Estimates, from a fitted model

Columns: ML-estimated band gap E_g [electronvolts]; ML-estimated Debye temperature [K]
ScTa$_{1.92}$Nb$_{0.08}$NO$_{5}$ | 2.65 473
Nb$_{0.03}$V$_{0.97}$Zn$_{2}$BiO$_{6}$ | 2.47 325
europium orthotantalate (EuTaO₄) | 4.40 401
Ge$_{2}$AsBiSe$_{5}$ | 0.92 208
Rb$_{2}$PtBr$_{6}$ | 1.81 124
Sr$_{3}$GaO$_{4}$H (space group I4/mcm) | 4.44 366
AgBi$_{2}$Br$_{7}$ | 2.32 120
Cs$_{0.5}$KLi$_{0.5}$O | 3.18 227
Rb2Mg(SeO4)2 | 5.19 295
P4Ag1.9H0.1O11 | 4.92 326
BaCd5Sb4 | 0.09 167
Li$_{2.9}$Fe$_{0.1}$N | 1.92 636
Sr$_{3}$ZnSn$_{3}$Hg$_{3}$Se$_{13}$ | 1.94 177
Ga₃AgGeSe₇ | 2.00 222
CsHo$_{2}$Li$_{3}$Te$_{5}$ | 1.61 181
Zn$_{0.925}$Ni$_{0.075}$S | 2.96 329
Ba$_{2}$Al$_{2}$Se$_{5}$ | 3.26 202
Ag$_{0.0387}$Cu$_{0.6063}$Ga$_{0.615}$Ge$_{0.38}$S$_{2}$ | 2.37 322
Ba$_{2}$SmTlTe$_{5}$ | 1.03 152
Ba₂SmAl₀.₄In₀.₆Se₅ (space group Cmc2₁, No. 36) | 2.32 210
Ca$_{0.08}$Ba$_{1.92}$NbRhO$_{6}$ | 1.96 452
ZnIn2Se3.64Te0.36 | 1.78 204
Fe$_{2.1}$Ge$_{0.9}$O$_{4}$ | 2.33 489
Ba$_{0.92}$Sc$_{0.08}$Gd$_{2}$O$_{4}$ | 4.82 351